Calculated results with some random noise added

| Compound | Space group | System | Theory | Remark | Result |
|---|---|---|---|---|---|
| wurtzite AlN | - | vacancy on the Al sublattice and Be substituting for Al side by side | approximate HSE06 | Be_Al–v_Al(+1) can rearrange into a lower defect; the host may rearrange around Be_Al–v_Al(+1); Be_Al–v_Al can rearrange into a lower defect | location of ε(+1/0) above the valence band edge 1.14 eV |
| cubic Sc2O3 | - | single N atom replacing O directly beside a vacancy on the O sublattice | approximate HSE06 | - | 0/-1 charge-state transition energy above the VBM 4.92 eV |
| monoclinic HfO2 | - | Si interstitial in the +4 charge state | approximate r2SCAN | - | migration energy (within the (1 0 0) plane) 2.17 eV |
| Al2O3 | R-3c | Be hopping via vacancies, corundum, on Al's site, paired with a vacancy of Al, charge -4 | approximate r2SCAN | The guest and the vacancy have formal charges of one sign, so they may repel, and be kept together only by the definition | activation energy for migration (within the (0 0 1) plane) 1.83 eV |